Approximate values: calculated results with some random noise added.

The entry for Cl_i migration in silicon (q = +1) (remark: The program warned of excitonic_instability at the lowest form or on the highest hop, so an electronic state may not be the lowest; At the highest saddle the closed shell isn't the lowest electronic state) records the approximate HSE06 barrier to long-range migration in three dimensions as about 2.09 eV.
[approximate HSE06] The binding energy for neutral pair from neutral constituents (> 0 is attractive) for the complex formed by a missing B atom and a substitutional Be impurity at the B site in h-boron nitride (remark: Be_B–v_B(0) can rearrange into a lower defect; Be_B–v_B(0) has rearranged away from the named sites; Be_B–v_B can rearrange into a lower defect; v_B can rearrange into a lower defect) is about 2.48 eV.
The entry for a BaSi/Si (100) Schottky junction, with interfacial Ga (remark: this method failed its lab check) records the approximate r²SCAN with HSE06 band edges Schottky barrier Φp as about 1.33 eV.
Approximate r2SCAN predicts the ΔE relative to the closest pair (lowest found, q = -2, d = 5.68 Å) for B on Ge's site next to Ga on Ge's site in diamond-cubic Ge (Fd-3m) to be -0.20 eV.
The Schottky barrier Φp that approximate r²SCAN+rVV10 with HSE06 band edges assigns to Cmcm Nb2B3(010) on Pnma CuSbS2(001) (remark: this method failed a lab check: a barrier's change between two metals on one substrate) is about 0.3 eV.
The approximate HSE06 data give the (+2/+1) defect level above the top of the valence band for La on Hf's site next to interstitial H in HfO2 (Pca21) (remark: the host may rearrange around La_Hf–H_i(+2)) as 0.1 eV.
For the interfacial work of separation of P63/mmc AuSn(10-11) on Fm-3m TiC(100), approximate r²SCAN+rVV10 yields about 1.79 J/m^2.
[approximate HSE06] The binding energy for (H_i–O_i)^•• from H_i^• + O_i^• (> 0 is attractive) for the complex formed by the O self-interstitial and interstitial H in monoclinic gallium oxide is about -0.14 eV.
If you need the electron barrier height shift for Al for Si in plane 2 (site 2, with 2 Ge and 2 Si as neighbours) at a contact of amorphous Ti0.50(Si,Ge)0.50 on Si0.5Ge0.5, sample 3, approximate r²SCAN (Ansatz, unrelaxed) gives about 0.4 eV.
In approximate HSE06, the migration energy barrier Em parallel to the (0 0 1) plane associated with interstitial vanadium diffusion in bulk 2H-molybdenum disulfide (q = +2, unpaired electrons: 3) (remark: r2SCAN's barrier changed by -0.14 eV from the smaller supercell to the larger, so it may not be converged in the cell's size) is 1.5 eV.
Q: What is the approximate r²SCAN+rVV10 interfacial work of separation for Ag (111) on a Si-terminated Mo5Si3 (110) substrate? A: 1.8 J/m^2.
